These calculated values have been blurred a little, so none is exact

Compound & Symmetry & Case & Theory & Remark & Result \\
\hline
ZrSiO4 & I41/amd & single O vacancy in the first coordination shell of the N_O substitutional defect & approximate HSE06 & - & energy gain upon N_O(0) + v_O(+2) → N_O–v_O(+2) 0.55 eV \\
zinc-blende SiGe & - & single P atom replacing Ge adjacent to one C atom in place of a host Si atom, an ordered alloy & approximate HSE06 & C_Si–P_Ge(+1) can rearrange into a lower defect; C_Si(0) can rearrange into a lower defect & stabilization energy of the pair in C_Si(0) + P_Ge(+1) → C_Si–P_Ge(+1) -0.51 eV \\
HfZrO4 & Pc & 1NN complex of Al at a site normally held by Hf with Sr on the Hf sublattice, an ordered alloy & approximate HSE06 & the host may rearrange around Al_Hf–Sr_Hf(0) & complex binding energy, Al_Hf(0) + Sr_Hf(0) → Al_Hf–Sr_Hf(0) 0.76 eV \\
wurtzite GaN & P63mc & Ga vacancy and the Cd-on-Ga substitution side by side & approximate HSE06 & Cd_Ga–v_Ga(+2) can rearrange into a lower defect; the host may rearrange around Cd_Ga–v_Ga(+2); Cd_Ga–v_Ga can rearrange into a lower defect & pair binding energy at total charge +2 1.55 eV \\
zinc-blende GaAs & - & O on the As sublattice as a nearest neighbour of the O-on-As substitution & approximate HSE06 & the host may rearrange around O_As–O_As(0) & binding energy (positive if they attract) (between neutral defects) 1.58 eV \\
β-Si3N4 & - & C_Si-V_N pair & approximate HSE06 & C_Si–v_N can rearrange into a lower defect & complex binding energy for total charge -2 2.04 eV \\
beta-Ga2O3 & C2/m & Ca_Ga-Cl_O complex & approximate HSE06 & - & neutral complex dissociation energy 4.27 eV \\
monoclinic ZrO2 & - & Ca on Zr's site next to Ga on Zr's site & approximate HSE06 & the host may rearrange around Ca_Zr–Ga_Zr(+1); a lower state of Ca_Zr–Ga_Zr(+1) may be missing; the host may rearrange around Ca_Zr(0); the host may rearrange around Ga_Zr(+1) & association energy for Ca_Zr(0) + Ga_Zr(+1) → Ca_Zr–Ga_Zr(+1) 1.1 eV \\
bixbyite Y2O3 & - & Ca_Y substitutional defect paired with Ca occupying one Y site at nearest-neighbour distance & approximate HSE06 & the host may rearrange around Ca_Y–Ca_Y(+1); the host may rearrange around Ca_Y(+1) & binding energy (positive if they attract) (Ca_Y(0) + Ca_Y(+1) → Ca_Y–Ca_Y(+1)) 0.51 eV \\
alpha-Al2O3 & R-3c & gallium on the aluminum site paired with a zirconium atom occupying an aluminum site & approximate HSE06 & some electrons of Ga_Al–Zr_Al(-2) may be the host's own; some electrons of Ga_Al(-2) may be the host's own & binding energy for E_F pinned at the conduction band's bottom 0.16 eV \\
monoclinic HfO2 & - & nearest-neighbor pair of a Cu interstitial and an In_Hf substitution & approximate HSE06 & - & fixed-charge binding energy (q = +2) 0.64 eV \\
silicon & - & B on Si's site next to N on Si's site & approximate HSE06 & - & reaction energy gain for B_Si(-1) + N_Si(+1) → B_Si–N_Si(0) 0.84 eV \\